Machine-learning estimates for real and hypothetical materials

Formula & Functional & Remark & Reversible work per unit area to separate the interface into two free surfaces [J/m2] \\
\hline
Pb (001) on rock salt-type NaCl (110) & ML-r²SCAN+rVV10 & this method failed a lab check & 0.26 \\
Ta (110) on rutile-type IrO$_2$ (101) & ML-r²SCAN+rVV10 & this method failed a lab check & 5.53 \\
In(101) on TiSi2(111) (C54 structure) & ML-r²SCAN+rVV10 & this method failed a lab check & 1.25 \\
Pt (111) on scheelite-type PbWO$_4$ (101) & ML-r²SCAN+rVV10 & this method failed a lab check & 0.73 \\
Ir(001) on W2B(101) (CuAl2 structure) & ML-r²SCAN+rVV10 & this method failed a lab check & 6.01 \\
Cu (001) on TiSi$_2$ (111) (C54 type) & ML-r²SCAN+rVV10 & this method failed a lab check & 2.86 \\
Tl (0001) on BN (0001) (layered boron nitride type) & ML-r²SCAN+rVV10 & this method failed a lab check & 0.34 \\
Sn (100) on tungsten carbide-type MoC (10$\bar{1}$0) & ML-r²SCAN+rVV10 & this method failed a lab check & 2.02 \\
Y (0001) on orthorhombic perovskite-type LaScO$_3$ (010) & ML-r²SCAN+rVV10 & this method failed a lab check & 2.43 \\
Ag (111) on M′-fergusonite-type YTaO$_4$ (010) & ML-r²SCAN+rVV10 & this method failed a lab check & 0.52 \\
TiN(001) on RuB2(110) (ruthenium diboride structure) & ML-r²SCAN+rVV10 & this method failed a lab check & 2.12 \\
Os (0001) on olivine-type BeAl$_2$O$_4$ (101) & ML-r²SCAN+rVV10 & this method failed a lab check & 1.43 \\